Task: estimate the ML-DFT-r2SCAN result for LaNiRhSi₂ in P4/nmm, no. 129.
Answer: electrical resistivity times electron mean free path (ρ·λ) for transport along the best axis 15.5 ×10⁻¹⁶ Ω m²

Task: estimate the ML-DFT-r2SCAN result for MgZnPt2 in P4/mmm.
Answer: electrical resistivity times electron mean free path (ρ·λ) for transport along the best axis 9.6 ×10⁻¹⁶ Ω m²

Task: estimate the ML-DFT-r2SCAN result for YAu2Sb2 in Cmcm.
Answer: electrical resistivity times electron mean free path (ρ·λ) for transport along the best axis 14.8 ×10⁻¹⁶ Ω m²

Task: estimate the ML-DFT-r2SCAN result for Y2RhBe3 in P63/mmc.
Answer: electrical resistivity times electron mean free path (ρ·λ) for transport along the best axis 13.2 ×10⁻¹⁶ Ω m²